Surrogate-model predictions

compound, space group, case, theory, result
alpha-quartz GeO2, P3121, Te on O's site next to interstitial F, ML-predicted DFT-HSE06, binding energy (positive if they attract) (Te_O(0) + F_i(0) → Te_O–F_i(0)) 1.81 eV
2H-molybdenum(IV) sulfide, -, substitutional carbon impurity at the sulfur site paired with a substitutional indium impurity at the molybdenum site, ML-estimated DFT-HSE06, binding energy (positive if they attract) (C_S(0) + In_Mo(-2) → C_S–In_Mo(-2)) 0.36 eV
ZB gallium(III) arsenide, -, substitutional carbon impurity at the arsenic site paired with a substitutional phosphorus impurity at the arsenic site, estimated DFT-HSE06, binding energy (positive if they attract) (between neutral defects) -0.03 eV
diamond (carbon), -, substitutional silicon dopant paired with iron in an interstitial position, surrogate DFT-HSE06, binding energy (positive if they attract) (between neutral defects) 0.38 eV
m-hafnium dioxide, -, substitutional lithium impurity at the hafnium site paired with a substitutional lutetium impurity at the hafnium site, surrogate DFT-HSE06, binding energy (positive if they attract) (Li_Hf(+1) + Lu_Hf(-1) → Li_Hf–Lu_Hf(0)) 0.86 eV
zincblende carborundum, -, substitutional chlorine impurity at the carbon site paired with nitrogen in an interstitial position, surrogate DFT-HSE06, binding energy (positive if they attract) (Cl_C(+1) + N_i(-1) → Cl_C–N_i(0)) 1.6 eV
zincblende indium(III) phosphide, -, substitutional boron impurity at the indium site paired with nickel in an interstitial position, ML-predicted DFT-HSE06, binding energy (positive if they attract) (B_In(0) + Ni_i(+2) → B_In–Ni_i(+2)) 0.29 eV
CaF2, Fm-3m, Sr on Ca's site next to interstitial Cr, ML-DFT-HSE06, binding energy (positive if they attract) (between neutral defects) 0.22 eV
quartz (silicon dioxide), P3₂21, substitutional hafnium impurity at the silicon site paired with a substitutional sodium impurity at the silicon site, ML-estimated DFT-HSE06, binding energy (positive if they attract) (Hf_Si(0) + Na_Si(-3) → Hf_Si–Na_Si(-3)) 0.24 eV
ordered Hf₀.₅Zr₀.₅O₂, Pc, "substitutional strontium impurity at the hafnium site paired with a substitutional tungsten impurity at the hafnium site, chemically ordered alloy", ML-DFT-HSE06, binding energy (positive if they attract) (Sr_Hf(-2) + W_Hf(-4) → Sr_Hf–W_Hf(-6)) -0.77 eV
antiferrodistortive strontium titanium oxide, -, substitutional silver impurity at the titanium site paired with a substitutional lanthanum impurity at the strontium site, ML-DFT-HSE06, binding energy (positive if they attract) (Ag_Ti(+1) + La_Sr(+1) → Ag_Ti–La_Sr(+2)) -0.03 eV
rutile stannic oxide, -, substitutional nitrogen impurity at the oxygen site paired with a substitutional selenium impurity at the oxygen site, surrogate DFT-HSE06, binding energy (positive if they attract) (N_O(0) + Se_O(+2) → N_O–Se_O(+2)) 1.16 eV